Calculated results with some random noise added

With approximate HSE06, we obtain for substitutional Sc on the Hf site in the first coordination shell of the La_Hf substitutional defect in polar orthorhombic HfO2 (remark: the host may rearrange around La_Hf–Sc_Hf(+1); the host may rearrange around La_Hf–Sc_Hf(0)) a +1/0 level relative to the VBM of 0.84 eV.